Estimates for ideal, clean interfaces

Task: estimate the surrogate r2SCAN+rVV10 result for a tetragonal Cu$_2$ZnSnSe$_4$(100)/rock-salt NiO(100) junction.
Answer: work of separation 0.63 J/m²

Task: estimate the surrogate r2SCAN+rVV10 result for a hexagonal MoC(10$\bar{1}$0)/NaTl-type LiGa(111) junction.
Answer: work of separation 2.1 J/m²

Q: What does surrogate r2SCAN+rVV10 give for a pyrochlore Bi$_2$Ru$_2$O$_7$(100)/C15 LuIr$_2$(100) junction?
A: The work of separation is 4.44 J/m².

Q: What does surrogate r2SCAN+rVV10 give for Cmcm BaPd(010) on P63/mmc NbSe2(0001)?
A: The work of separation is 1.43 J/m².